According to ML-r2SCAN, a neutral zinc vacancy (V_Zn) in ZnCu3 (No. 59) (zinc-rich environment) has an E_f of 1.4 eV.